Estimates, from a fitted model

Columns: ML-estimated fusion temperature [K]; ML-estimated mean atomic volume [Å³ per atom]; ML-estimated compression modulus [gigapascals]; ML-estimated thermal conductivity [W/(m K)]; ML-estimated indentation hardness [gigapascals]
Sn0.7859Ge0.1965Te: 880 30.9 35.1 1.16 0.76
RbSrF3: 1400 20.1 42.7 2.37 0.9
Ca2Al2GeO7: 1800 13.29 98 2.71 7.2
Na18Cd5IAsCl24: 840 24.1 24.4 0.92 0.60
Rb3Sb2Cl9: 810 31.8 14.7 0.50 0.65
Cd2SnSe3S: 1100 27.7 30.6 1.22 1.7
SmIr1.8Pt0.2: 2200 18.03 197 5.9 7.4
Na0.75Co0.2Mn0.8O2: 1400 10.86 112 3.02 6.3
Y0.9Dy0.1B5.9: 2600 9.86 167 40.0 24
IF: 350 25.2 11.7 1.21 1.1
LuO: 2800 13.05 168 26.0 11
YbSn2: 1200 26.5 53 19.4 1.5
SrCuAs3: 1100 21.7 59 2.59 3.8
TaS4: 1000 21.8 24.0 3.82 2.2
AsRh2: 1700 14.65 197 42.3 5.6
NdMn6Au6: 1500 17.27 112 13.2 3.8